Estimated by a model fitted to DFT

Calculations on one Li atom in an interstitial position adjacent to the Ta-on-Hf substitution in monoclinic HfO2 with estimated HSE06 yield a charge-conserving binding energy for Ta_Hf(0) + Li_i(+1) → Ta_Hf–Li_i(+1) of 0.18 eV.

With estimated HSE06, we obtain for a complex of substitutional B on the C sublattice and substitutional S on the C sublattice in beta-SiC a binding energy (positive if they attract) (B_C(-1) + S_C(+2) → B_C–S_C(+1)) of 0.95 eV.

Calculations on a complex of B at a site normally held by In and Cd occupying one Ga site at nearest-neighbour separation in CuAu-I ordered InGaAs2 (space group P-4m2) (an ordered alloy) with ML-HSE06 yield a binding energy in the neutral charge state of 0.2 eV.

Calculations on F on O's site next to Mn on Zn's site in wurtzite ZnO with ML-estimated HSE06 yield a binding energy for E_F pinned at the conduction band's bottom of 0.13 eV.

Calculations on a complex of Lu on the Ga site and substitutional Ni on the Ga sublattice in beta-Ga2O3 (space group C2/m) with ML-estimated HSE06 yield a binding energy of the pair in charge state +1 of 0.06 eV.

Calculations on Sr on Ca's site next to interstitial O in cubic CaF2 with ML-estimated HSE06 yield a binding energy when E_F lies at mid-gap of 0.31 eV.

With ML-HSE06, we obtain for the Na_Zr-Na_Zr pair in HfZrO4 (space group Pc) (an ordered alloy) a defect-pair binding energy for Na_Zr(-3) + Na_Zr(-3) → Na_Zr–Na_Zr(-6) of -1.26 eV.

With ML-estimated HSE06, we obtain for F on As's site next to interstitial Na in zinc-blende AlAs (space group F-43m) a binding energy for E_F pinned at the conduction band's bottom of 1.54 eV.

With surrogate HSE06, we obtain for an extra Ni atom between lattice sites and Ag at a site normally held by Ge side by side in quartz-type GeO2 a binding energy at E_F = the host's own trapped hole's level of 0.48 eV.

With ML-predicted HSE06, we obtain for Na substituting for Sc next to a vacant Sc site in bixbyite Sc2O3 a neutral complex dissociation energy of 1.55 eV.

With estimated HSE06, we obtain for a complex of Ge on the B site and La on the B site in cubic BN an energy lowering upon pairing, Ge_B(+1) + La_B(0) → Ge_B–La_B(+1) of -0.1 eV.

Calculations on Be on Si's site next to a vacancy of Si in α-quartz SiO2 with estimated HSE06 yield a stabilization energy of the pair in Be_Si(0) + v_Si(0) → Be_Si–v_Si(0) of 2.36 eV.

With surrogate HSE06, we obtain for the Al_Ga substitutional defect and Be substituting for Zn on neighbouring sites in crystalline InGaZnO4, with Ga and Zn ordered in rows a binding energy (positive if they attract) (Al_Ga(0) + Be_Zn(+1) → Al_Ga–Be_Zn(+1)) of -0.01 eV.

With estimated HSE06, we obtain for Hf on Al's site next to Sn on Al's site in wurtzite AlN a defect-pair binding energy for Hf_Al(+1) + Sn_Al(+1) → Hf_Al–Sn_Al(+2) of -0.56 eV.

Calculations on a V_Ge vacancy beside N on the Si site in SiGe, ordered as zinc blende (the real alloy is random) with ML-estimated HSE06 yield a binding energy with the Fermi level at the conduction band's bottom of 1.37 eV.

With estimated HSE06, we obtain for a Mg_La substitution paired with a Cu interstitial in A-La2O3 a reaction energy gain for Mg_La(0) + Cu_i(+2) → Mg_La–Cu_i(+2) of 0.99 eV.